Estimates, from a fitted model

ML-estimated total thermal conductivity [W/(m K)]:
PtMnC7O18: 3.49
LiY0.44Lu0.56F4: 4.15
K0.94Na0.06Sb2: 0.81
NiS1.81Se0.19 [Pa-3]: 4.06
In2MgGeAs4: 5.7
Gd2Ba3Sb4O16: 1.81
Mg2LiSi: 10.1
BaNi1.59Co0.41As2 [I4/mmm]: 12.9
Zn2Ce3As6: 1.64
Mg3SiO: 3.13
Zn4ZrMg2BaSe9: 0.77
Ni3Hf3Dy4: 4.51
ScCsO2: 2.36
Nd2Ge2O7 (neodymium pyrogermanate): 2.21
RbCo0.33Sn1.67S4: 0.75
Sr2Ba2Sb2O: 0.88
KO12Ta3Ti2: 2.33
Li6Sb2Te3As2: 1.11
Bi0.92In0.08Br3: 0.404
Ge0.8Pb0.2: 4.44
CaFBaBiS3: 0.85
Nb2La2O7F2 [C2/m]: 1.65
CsPb2F0.06Cl4.94: 0.353
AlPrS2O [P4/nmm]: 2.20